Li6ZnO4 (space group P42/nmc); ML-r2SCAN+rVV10; predicted E_gap 4.38 eV